Estimates, from a fitted model

# ML-estimated polycrystalline bulk modulus [GPa]; ML-estimated Debye temperature [K]
Pb2Ni2BaF10 | 56 280
ZnO0.75S0.25 | 117 389
Dy0.9Nd0.1S | 95 267
Ga3Ce7 (P63mc, #186) | 36.8 176
Ce2Si3Bi6O18 | 91 335
Si0.4Ge0.6C1.017B0.015 | 197 809
Ba2CaNi2Bi2O8 | 78 299
MnSrYb2O6 (P21/c, #14) | 150 419
Fe3Al4SmO12 (R32, #155) | 217 666
Pt2GePd | 214 249
NiY2 | 57 229
TlMg2C | 65 277
PtRuReFe | 293 377
NbBiS4 | 40.4 215
FeAsO | 146 564
Mo2Fe2CO9 | 74 371
YbSe0.9S0.1 | 62 240
KCrGe2O6 | 89 463
NaCd0.92Ca0.08Zn2F7 | 73 346
Si3Ni2 | 160 495
Zn0.89Fe0.11S | 74 333
MgK3H5 | 18.8 368
Hg3Ag2Se4 | 42.4 138
W0.5Mn0.5 | 243 368
LaSi12Os4 (Im-3, #204) | 187 493
TaNb2Ga3 (C2/m) | 170 348
GdMnIn3 | 70 225
Ce1.6Gd0.4Ti2O7 | 172 494
InHfTiN | 168 386
Ir0.58Os0.42 | 375 433
Mo5Sb4 | 119 322
RuMnS | 127 335